These calculated values have been blurred a little, so none is exact.

Based on approximate r2SCAN, the grain-boundary segregation free energy ΔG_seg for tin in gold at 500 K is estimated at -0.72 eV.
In this work, the lowest energy found at a separation of 3.85 Å relative to the nearest-neighbor pair (charge state -1) for B on Si's site next to a vacancy of Si in diamond cubic Si (Fd-3m) at the approximate r2SCAN level is 0.11 eV.
Note on interstitial Na diffusion in anatase TiO2 (charge state +1): migration barrier for 3D diffusion with approximate r2SCAN is about 0.47 eV.
For a vacancy on the Cd sublattice (V_Cd) in zinc-blende CdTe (F-43m), the metastable (-2/-1) level relative to the valence band maximum at the approximate HSE06 level of theory is about 0.51 eV.
System: I41/amd Sn(100) on P63/mmc Hf(10-11); functional: approximate r2SCAN+rVV10; work of separation W_sep: about 2.91 J/m2.
For the (0/+1) level's depth below the conduction band minimum of the complex formed by a vacancy on the O sublattice and F on the O site (V_O–F_O) in θ-Al2O3, approximate HSE06 yields 1.2 eV.
The predicted dopant segregation energy referenced to the bulk for In-doped a-Ti0.50Si0.50/Si contact sample 9 (dopant on Si site 2, layer 2, coordination: 2 Ti + 4 Si), using approximate r2SCAN (VASP, relaxed, spin orbit: False), is -1.62 eV.
In the case of C_Ge at the GaAs/Ge(001) heterointerface (0.78×10¹⁴ per cm²), the segregation energy from bulk Ge from approximate r2SCAN is about -0.3 eV.
If approximate PBE0 is used for the complex formed by Mg on the Al site and Ca on the Al site (Mg_Al–Ca_Al) in α-Al2O3, the resulting binding energy of the complex (isolated defects minus complex) for Ca_Al′ + Mg_Al′ → (Ca_Al-Mg_Al)′′ is about -0.6 eV.
According to approximate r2SCAN, the lowest energy found at a separation of 5.37 Å relative to the nearest-neighbor pair (charge state +4) for an oxygen divacancy (V_O–V_O) in rhombohedral LaAlO3 (R-3c) equals 0.15 eV.
The valence-band offset (film minus the substrate) that approximate r2SCAN+rVV10 with HSE06 band edges assigns to a Bi2Te2S(0001)/CaAgAs(10-10) junction is -1.51 eV.
In approximate r2SCAN (Ansatz, relaxing), the ΔE_seg per defect associated with the Cu Σ17(410) GB with interstitial C at site 2 and substitutional S at the small-volume site is -0.76 eV.
When C on Ga's site next to Sn on Ga's site in wurtzite GaN (P63mc) is treated with approximate HSE06, the binding energy of the complex (isolated defects minus complex) for neutral defects is about 1.28 eV.
In this work, the work of separation W_sep for ScS(100) grown on BeO(10-10) (remark: this method failed a lab check: work of separation) at the approximate r2SCAN+rVV10 level is 0.6 J/m2.
Q: What is the approximate r2SCAN lowest energy found at a separation of 4.5 Å relative to the nearest-neighbor pair (charge state +1) for the complex formed by F on the O site and Al on the Y site (F_O–Al_Y) in C-type Y2O3? A: about 0.65 eV.
Modelling Sn in place of Ga or In at the interface of In0.25Ga0.75N on GaN(0001) (2.85×10¹⁴ per cm²) with approximate HSE06, one finds that the E_seg (relative to bulk In0.25Ga0.75N) is about 0.01 eV.
We consider Ga on Al's site next to S on N's site in wurtzite AlN (P63mc), for which the approximate HSE06 binding energy of the complex (isolated defects minus complex) for neutral defects is about 0.16 eV.
For tin sitting on gallium or indium sites where the In0.5Ga0.5As layer meets the underlying InP(001) (1.43×10¹⁴ per cm²), the energy at the In site in the seventh atomic layer of InP relative to the main interface site expected from approximate r2SCAN is 0.2 eV.
